Machine-learning estimates for possibly hypothetical materials (not first-principles results)

crystal, symmetry, theory, result
Y4AlZn6Ag, I4/mmm, ML-r²SCAN, width of the hyperbolic region 0.00 eV
Li2BeI4, I-42m, ML-r2SCAN+rVV10, m_n* parallel to the (001) plane 0.7 m_0
Ca2Rh3ZnCu4, P-4m2, ML-r²SCAN, ε_2^inter(0.5 eV) 62
Ni6AuGe, P-6m2, ML-r²SCAN, density of states at the Fermi energy including spin-orbit interaction 1.0 per eV per atom
Mo9O25, Pc, ML-r²SCAN, electronic contribution to the polarizability 59 Å³ per formula unit
FeCoPd, C2/m, ML-r²SCAN, transport spin polarization P_t 68 %
Ca3SnI2, Immm, ML-HSE, estimated energy gap including spin-orbit interaction 0.2 eV
EuCr2Sb2, I4/mmm, ML-r²SCAN, elastic tensor component C13 39 GPa
Ca2IrPtAl4, Amm2, ML-r²SCAN, interband ε_2 averaged over 800–2500 nm 30
Al7Te14Ir4Pt7Rh, Fm-3m, ML-r²SCAN, ε_2^inter(0.5 eV) 27
YHoPt2, C2, ML-r²SCAN, cohesion energy calculated with SO coupling 5.9 eV/atom
AgAuSi4, P4/mmm, ML-r²SCAN, −ε_1/ε_2 at 633 nm 0.1
Y2SnO2S3, Pnma, ML-r²SCAN, m_e*[001] 0.7 m_0
SrScNi10, Pmmm, ML-r²SCAN, maximum magnetic moment on an individual atom 0.6 μB
Pu4Al9Sn5B5, P-3m1, ML-r²SCAN, R at λ = 450 nm 54 %
YAlAuZn, F-43m, ML-r²SCAN, bare conduction-electron plasma energy E_p 6.0 eV